At the ML-r2SCAN+U level, LaV4O9 (P4/n) (at 300 K) shows an isotopically pure lattice thermal conductivity of 7.0 W/m·K. At the ML-DFT (r2SCAN) level, monoclinic SnBeLi2O4 (Pc) (at 300 kelvin) shows an isotopically pure lattice thermal conductivity of 12.8 W/m·K. At the ML-r2SCAN+U level, cubic MoIn3F6 (Fm-3m) (at 300 kelvin) shows an isotopically pure lattice thermal conductivity of 0.62 W/m·K. According to ML-r2SCAN+U, monoclinic SbCoF5 (C2/c) (at 300 kelvin) has an isotopically pure lattice thermal conductivity of 1.28 W/m·K.